Machine-learning estimates for real and hypothetical materials

ZnInSiAs3 (space group Cm), Zn on In's site / ML-DFT-HSE06 (remark: further charges may be stable) / transition level ε(0/1-) measured from the VBM: 0.0 eV
C2GeSiP4 (space group I-4, no. 82), antisite carbon on the germanium sublattice / ML-r2SCAN with HSE06 band edges (remark: further charges may be stable) / transition level ε(0/1-) measured from the VBM: 1.0 eV
MgSiAsN (space group Cc, no. 9), nitrogen-site vacancy / ML-DD-RSH-CAM (remark: further charges may be stable) / transition level ε(0/1-) measured from the VBM: 2.2 eV
K2GeF6 (space group P-3m1), S on F's site / ML-r2SCAN with HSE06 band edges (remark: further charges may be stable) / transition level ε(0/1-) measured from the VBM: 5.6 eV
aluminium fluoride (space group R-3c, no. 167), beryllium substitutional on aluminum / ML-r2SCAN with HSE06 band edges (remark: further charges may be stable) / transition level ε(0/1-) measured from the VBM: 3.7 eV
MgCdTe2 (space group Pmn2_1, no. 31), lithium substitutional on magnesium / ML-DFT-HSE06 (remark: further charges may be stable) / transition level ε(0/1-) measured from the VBM: 0.2 eV
CsPt2Te3 (space group P-3m1, no. 164), oxygen substitutional on tellurium / ML-r2SCAN with HSE06 band edges (remark: further charges may be stable) / transition level ε(0/1-) measured from the VBM: 1.1 eV
Ca5Pt2O9 (space group P321, no. 150), oxygen self-interstitial / ML-DD-RSH-CAM (remark: further charges may be stable) / transition level ε(0/1-) measured from the VBM: 2.5 eV
GaSi3Sb2SeS6 (space group P3, no. 143), phosphorus substitutional on sulfur / ML-DFT-HSE06 (remark: further charges may be stable) / transition level ε(0/1-) measured from the VBM: 0.4 eV
FrAlSiO4 (space group Pna2_1, no. 33), francium-site vacancy / ML-r2SCAN with HSE06 band edges (remark: further charges may be stable) / transition level ε(0/1-) measured from the VBM: 1.5 eV
Cd4ZnTe5 (space group R3m), Li on Zn's site / ML-r2SCAN+rVV10 with HSE06 band edges (remark: further charges may be stable) / transition level ε(0/1-) measured from the VBM: 0.1 eV
Cu2ZnPaS4 (space group I-42m, no. 121), antisite copper on the zinc sublattice / ML-r2SCAN with HSE06 band edges (remark: further charges may be stable) / transition level ε(0/1-) measured from the VBM: 0.5 eV
In(SeO3)(OH) (space group P-1, no. 2), magnesium substitutional on indium / ML-r2SCAN with HSE06 band edges (remark: further charges may be stable) / transition level ε(0/1-) measured from the VBM: 1.6 eV
barium fluoride (space group Pnma, no. 62), aluminum substitutional on barium / ML-DFT-HSE06 (remark: further charges may be stable) / transition level ε(0/1-) measured from the VBM: 7.2 eV
Ga2AsP (space group R3m, no. 160), tin substitutional on arsenic / ML-DD-RSH-CAM (remark: further charges may be stable) / transition level ε(0/1-) measured from the VBM: 0.4 eV
Hf2ON2 (space group P1), Zr on Hf's site / ML-DFT-HSE06 (remark: further charges may be stable) / transition level ε(0/1-) measured from the VBM: 3.3 eV